Estimated by a model fitted to DFT

[ML-r2SCAN+rVV10] Fm-3m CdO(100) on Fd-3m C(111): ideal work of separation = 1.66 J/m²
[ML-r2SCAN+rVV10] Fm-3m lead telluride (111) on a P-3m1 magnesium antimonide (0001) substrate: ideal work of separation = 0.89 J/m²
[ML-r2SCAN+rVV10] F-43m GaAs(110) on Pm-3m Ca3BiN(110): ideal work of separation = 0.8 J/m²
[ML-r2SCAN+rVV10] Pm-3m Ti3AlN (110) on a Fm-3m barium magnesium tungstate (110) substrate (remark: this method failed a lab check: work of separation): ideal work of separation = 2.62 J/m²
[ML-r2SCAN+rVV10] Fm-3m lanthanum bismuthide (100) on a Fm-3m rubidium selenide (111) substrate (remark: this method failed a lab check: work of separation): ideal work of separation = 0.28 J/m²
[ML-r2SCAN+rVV10] Pa-3 MgSe2 (100) on a P4/nmm strontium hydride chloride (001) substrate: ideal work of separation = 0.22 J/m²
[ML-r2SCAN+rVV10] Fd-3m zinc gallate (100) on a R-3m KDyS2 (10-14) substrate: ideal work of separation = 1.23 J/m²
[ML-r2SCAN+rVV10] Fm-3m NiSi2(110) on I41/amd HfSiO4(101) (remark: this method failed a lab check: work of separation): ideal work of separation = 0.86 J/m²
[ML-r2SCAN+rVV10] Fm-3m sodium bromide (100) on a P4_2/nmc zirconia (001) substrate: ideal work of separation = 0.27 J/m²
[ML-r2SCAN+rVV10] Im-3m lithium (111) on an I4/mmm TiGa3 (101) substrate: ideal work of separation = 2.1 J/m²
[ML-r2SCAN+rVV10] Fd-3m silicon (111) on an I4/mmm Sm2O2Te (101) substrate: ideal work of separation = 1.38 J/m²
[ML-r2SCAN+rVV10] Fd-3m ScNi2 (100) on an Im-3m niobium (110) substrate: ideal work of separation = 3.96 J/m²
[ML-r2SCAN+rVV10] Fm-3m silver (100) on a Fm-3m calcium (100) substrate: ideal work of separation = 1.65 J/m²
[ML-r2SCAN+rVV10] P63/mmc PdTe(10-10) on Cmcm Fe3Al2Si4(010): ideal work of separation = 2.42 J/m²
[ML-r2SCAN+rVV10] Fm-3m protactinium nitride (100) on a P4_2/nmc Nb4O5 (100) substrate: ideal work of separation = 2.97 J/m²
[ML-r2SCAN+rVV10] Fm-3m holmium arsenide (100) on a P6_3/mmc dysprosium (10-10) substrate: ideal work of separation = 1.61 J/m²